Approximate values from a learned model for possibly hypothetical materials (not calculations)

RuCaF₆ (space group R3̄); ML-r²SCAN; hole mass (along c) 15.3 m_e
ordered Ba₀.₅Ca₀.₅YF₅ (space group Cmc2₁); ML-r²SCAN+rVV10; hole mass (along c) 12.4 m_e
IrOCl₂ (space group Immm); ML-r²SCAN+rVV10; hole mass (along c) 12.7 m_e
Mo₂SrTl₂O₈ (space group R3̄m); ML-r²SCAN; hole mass (along c) 1.64 m_e
TaRbB₂S₆ (space group Pmn2₁); ML-r²SCAN; hole mass (along c) 3.6 m_e
Sc2WO6 (space group P42/mnm); ML-r²SCAN; hole mass (along c) 2.79 m_e
GaYCa₂Se₅ (space group Cmc2₁); ML-r²SCAN; hole mass (along c) 1.53 m_e
BaCaTiO4 (space group I4mm); ML-r²SCAN; hole mass (along c) 2.44 m_e
Al₂₄Sc₇LaN₃₂ (space group Pc); ML-r²SCAN; hole mass (along c) 3.3 m_e
hafnium germanate (space group Fdd2); ML-r²SCAN; hole mass (along c) 4.7 m_e
Zr₄Lu₂H₆O₁₅ (space group C2/c); ML-r²SCAN+U+rVV10; hole mass (along c) 3.5 m_e
Ca₂TlAtO₆ (space group R3); ML-r²SCAN; hole mass (along c) 1.92 m_e